PdRbCsGe₂ in Pmma, orthorhombic, (011) surface; ML-r2SCAN; work function φ 1.7 eV
crystalline W3VC4 on amorphous ZrO2; ML-r2SCAN (remark: a learned potential made the glass; this method failed a lab check); metal gate effective work function 4.2 eV
bilayer YbTe3; ML-r2SCAN+rVV10 (remark: this method failed a lab check); work of separation 0.39 J/m^2
In₀.₃₁₂₅Ga₀.₆₈₇₅As₀.₃₇₅Sb₀.₆₂₅/AlGaSb (Al fraction 0.625) on a (001) In₀.₂₅Al₀.₇₅As substrate; ML-HSE06+SOC (remark: this method failed a lab check); Ev(In₀.₃₁₂₅Ga₀.₆₈₇₅As₀.₃₇₅Sb₀.₆₂₅) - Ev(Al₀.₆₂₅Ga₀.₃₇₅Sb) 0.1 eV
amorphous (ZrO₂)₀.₈₉₅(Nb₂O₅)₀.₁₀₅; ML-r2SCAN (remark: a learned potential made the glass); static dielectric constant 24
Zr in Im3̄m, cubic, isolated Pd impurity; ML-r2SCAN; enthalpy of dissolution of the solute from its elemental form -0.9 eV
Ho₅Si₄B₆Ir₁₅ in Pmmm, orthorhombic, neutral V(B) center, B-rich conditions; ML-r2SCAN; formation enthalpy 0.9 eV
Sr₂RaO₃ in P3̄m1, trigonal, C(O) center; ML-HSE06 (remark: further charges may be stable); E(0/-) - E_VBM 3.0 eV